Machine-learning estimates, not calculations

crystal  method  work of separation [J/m²]
β-W(110) deposited on rhombohedral LiPb(10-11)  ML-predicted r2SCAN+rVV10  2.45
orthorhombic CaTiO3(001) deposited on β-Mg2Si(110)  ML-predicted r2SCAN+rVV10  1.27